Neural-network predictions for real and hypothetical materials

formula	method	remark	predicted bandgap with tail states [eV]
amorphous lanthanum silicon strontium yttrium oxynitride (Si/(La+Si+Sr+Y) = 0.41, Sr/(La+Si+Sr+Y) = 0.07, Y/(La+Si+Sr+Y) = 0.04, N/(N+O) = 0.22)	ML-hybrid DFT (HSE06)	a learned potential made the glass	4.21
amorphous Ta56Si44 oxynitride with 35% N	ML-hybrid DFT (HSE06)	a learned potential made the glass	3.21
a-Al0.6Si0.34La0.06O1.67	ML-DFT (r2SCAN)	a learned potential made the glass	4.26
amorphous Sb55Al40La5 oxide	ML-hybrid DFT (HSE06)	a learned potential made the glass	3.96